Surrogate-model predictions

* Pm-3m AuZn(110) on Pbcn FeAl3Si2(001): surrogate r²SCAN+rVV10 work of separation 2.78 J/m²
* Pm-3m ScPt3 (111) on a Pm-3m TaIr3 (111) substrate: surrogate r²SCAN+rVV10 work of separation 5.41 J/m²
* P4132 Mo3Al2C(110) on P213 RuSi(110): surrogate r²SCAN+rVV10 (remark: this method failed a lab check: work of separation) work of separation 4.44 J/m²
* Pm-3m RuAl (111) on a Fm-3m K2SiF6 (111) substrate: surrogate r²SCAN+rVV10 (remark: this method failed a lab check: work of separation) work of separation 0.29 J/m²
* Pm-3m SrTl (111) on an I4/mmm Pa (110) substrate: surrogate r²SCAN+rVV10 work of separation 1.89 J/m²
* I4/mmm HfH2(101) on Cmce LaOS(110): surrogate r²SCAN+rVV10 (remark: this method failed a lab check: work of separation) work of separation 1.08 J/m²
* Pm-3m TbHg (110) on an I4/m Ti5Te4 (110) substrate: surrogate r²SCAN+rVV10 work of separation 1.38 J/m²
* AgMg (110) coating on Ti-terminated 211 MAX-type Ti2AlN (0001): surrogate r²SCAN+rVV10 (remark: this method has passed no lab check, and failed one on pairs that react) work of separation 3.29 J/m²